Surrogate-model predictions

## alpha-Al2O3 (R-3c), Ag on Al's site next to F on O's site
estimated HSE06 results
charge-conserving binding energy for Ag_Al(-1) + F_O(+1) → Ag_Al–F_O(0): 1.12 eV

## o-HfO2 (Pca21), first-neighbour pair formed by Re at a site normally held by Hf and one Mg atom in place of a host Hf atom
estimated HSE06 results
fixed-charge binding energy for Mg_Hf(-2) + Re_Hf(+1) → Mg_Hf–Re_Hf(-1): 0.48 eV

## Ge-I, interstitial O beside a S atom occupying a Ge site
ML-predicted HSE06 results
binding energy associated with S_Ge(+2) + O_i(0) → S_Ge–O_i(+2): 0.46 eV

## HfZrO4 (Pc), Si-on-Zr substitution and P at a site normally held by O on neighbouring sites, an ordered alloy
ML-HSE06 results
binding energy for P_O(+3) + Si_Zr(0) → P_O–Si_Zr(+3): 2.6 eV

## 3C-SiC, S_Si-Zn_Si pair
ML-predicted HSE06 results
binding energy (positive if they attract) (between neutral defects): 4.33 eV

## diamond cubic Si (Fd-3m), 1NN complex of an extra Mn atom between lattice sites with N occupying one Si site
estimated HSE06 results
complex binding energy with E_F at mid-gap: 1.9 eV

## zinc-blende InP, complex of Ga at a P site and a N atom at an interstitial site
ML-predicted HSE06 results
pair binding energy (Ga_P(0) + N_i(0) → Ga_P–N_i(0)): 1.01 eV

## w-AlN, complex of a P atom occupying an Al site and substitutional Zr on the Al sublattice
estimated HSE06 results
binding energy at E_F = mid-gap: -0.9 eV

## wurtzite ZnO, nearest-neighbor pair of phosphorus on the zinc site and gallium on the zinc site
ML-predicted HSE06 results
binding energy (positive if they attract) (Ga_Zn(+1) + P_Zn(+3) → Ga_Zn–P_Zn(+4)): -1.29 eV

## beta-Ga2O3 (C2/m), complex of a single N atom replacing O and interstitial Be at nearest-neighbour separation
ML-predicted HSE06 results
Fermi-level-dependent binding energy at the host's own trapped hole's level: -3.02 eV

## InGaZnO4 (P2/m), Sr at a Ga site beside a Sn atom occupying a Zn site, an ordered alloy
surrogate HSE06 results
complex binding energy, Sn_Zn(+2) + Sr_Ga(0) → Sn_Zn–Sr_Ga(+2): 0.18 eV

## α-quartz SiO2, Ba substituting for Si paired with N in place of one O atom
estimated HSE06 results
binding energy (positive if they attract) (Ba_Si(+1) + N_O(0) → Ba_Si–N_O(+1)): 3.37 eV

## cubic GaAs, La in place of one Ga atom paired with S substituting for As
ML-predicted HSE06 results
binding energy (positive if they attract) (La_Ga(0) + S_As(+1) → La_Ga–S_As(+1)): 0.37 eV

## zinc-blende BAs, S on As's site next to interstitial O
ML-estimated HSE06 results
Fermi-level-dependent binding energy at the valence band's top: 0.46 eV

## wurtzite GaN (P63mc), C_Ga-Cu_Ga complex
ML-estimated HSE06 results
binding energy (positive if they attract) (C_Ga(+1) + Cu_Ga(-1) → C_Ga–Cu_Ga(0)): 1.11 eV

## hafnon, HfSiO4, Sn_Si-V_Hf pair
ML-HSE06 results
binding energy of the pair in charge state -4: 0.55 eV

## bixbyite Y2O3, S on O's site next to Si on O's site
estimated HSE06 results
binding energy (positive if they attract) (Fermi level at the conduction band's bottom): 0.42 eV

## tetragonal SrTiO3 (I4/mcm), first-neighbour pair formed by Lu occupying one Ti site and substitutional Fe on the Ti site
ML-predicted HSE06 results
pair binding energy (Fe_Ti(+1) + Lu_Ti(-1) → Fe_Ti–Lu_Ti(0)): 0.03 eV

## rutile SnO2, one Ta atom in place of a host Sn atom directly beside one Na atom in place of a host Sn atom
surrogate HSE06 results
binding energy for all-neutral constituents: 3.23 eV

## diamond (C), complex of substitutional platinum on the carbon sublattice and sulfur in place of one carbon atom
ML-predicted HSE06 results
binding energy with the Fermi level at the conduction band's bottom: 3.29 eV

## SiGe, ordered as zinc blende (the real alloy is random), S on Si's site next to interstitial Mn
ML-HSE06 results
stabilization energy of the pair in S_Si(0) + Mn_i(+1) → S_Si–Mn_i(+1): 1.01 eV

## MgO (Fm-3m), interstitial F atom with one Y atom in place of a host Mg atom as its nearest neighbour
surrogate HSE06 results
binding energy of the pair in charge state +2: -0.23 eV